Estimated by a model fitted to DFT

## tetragonal YSi2(001)/hexagonal NbAu2(10-10)
ML-predicted r²SCAN+rVV10 results
work of separation: 4.03 J m⁻²

## cubic TiIr3(110)/tetragonal CuAlS2(101)
ML-predicted r²SCAN+rVV10 results
remark: this method failed a lab check: work of separation
work of separation: 2.17 J m⁻²

## cubic ZrC(100)/cubic Rb2PbCl6(100)
ML-predicted r²SCAN+rVV10 results
remark: this method failed a lab check: work of separation
work of separation: 0.36 J m⁻²

## Fm-3m PtSn2(110) on Pnma PrScO3(001)
ML-predicted r²SCAN+rVV10 results
remark: this method failed a lab check: work of separation
work of separation: 0.97 J m⁻²

## hexagonal NbAu2(10-10)/cubic HfN(100)
ML-predicted r²SCAN+rVV10 results
work of separation: 2.84 J m⁻²

## orthorhombic Nb2C(201)/orthorhombic ScAlN2(100) [wurtzite (11-20)]
ML-predicted r²SCAN+rVV10 results
remark: this method failed a lab check: work of separation
work of separation: 2.31 J m⁻²

## cubic BaSnO3(100)/half-Heusler LiZnP(110)
ML-predicted r²SCAN+rVV10 results
work of separation: 1.39 J m⁻²

## P-4m2 Si3Ge(110) [diamond structure (100)] on Fddd Ag2SO4(111)
ML-predicted r²SCAN+rVV10 results
work of separation: 1.38 J m⁻²